Surrogate-model predictions

- monoclinic HfO2, nearest-neighbor pair of interstitial fluorine and carbon on the hafnium site: ML-estimated HSE06 (remark: shallow levels aren't counted) (0/-1) level measured from the valence band maximum 1.38 eV
- Al2O3, Re_Al + V_Al complex carrying total charge -2, θ-phase: surrogate HSE06 diffusion barrier 2.99 eV
- monoclinic ZrO2 in P21/c, antimony substituting for zirconium paired with a H_i interstitial: ML-estimated HSE06 stabilization energy of the pair in Sb_Zr(+1) + H_i(+1) → Sb_Zr–H_i(+2) -0.08 eV
- 3C-SiC in F-43m, B at a site normally held by C and a single Y atom replacing Si on neighbouring sites: surrogate HSE06 energy lowering upon pairing, B_C(+1) + Y_Si(0) → B_C–Y_Si(+1) 1.78 eV
- silicon, Ga on the Si site paired with Zr substituting for Si: ML-estimated HSE06 (remark: shallow levels aren't counted) (0/-1) level measured from the valence band maximum 0.44 eV